Machine-learning estimates for known or invented materials.

- Sr2Te [P-1, triclinic]: ML-PBEsol + spin-orbit coupling bulk resistivity at room temperature 76 uOhm cm
- RuHf [Fm-3m, cubic]: ML-PBEsol bulk resistivity at room temperature 5.2 uOhm cm
- ZnRh2Hf [Fm-3m, cubic]: ML-r2SCAN bulk resistivity at room temperature 8.2 uOhm cm
- TaPd2 [Cmcm]: ML-r2SCAN bulk resistivity at room temperature 21.5 uOhm cm
- NiTmSi2 [I41/amd, tetragonal]: ML-PBEsol bulk resistivity at room temperature 20.7 uOhm cm
- AgPd5Si [Pc, monoclinic]: ML-r2SCAN bulk resistivity at room temperature 9.5 uOhm cm
- CdLi3 [I4/mmm, tetragonal]: ML-PBEsol bulk resistivity at room temperature 11.5 uOhm cm
- Pt2Te13 [P21/m]: ML-PBEsol + spin-orbit coupling bulk resistivity at room temperature 82 uOhm cm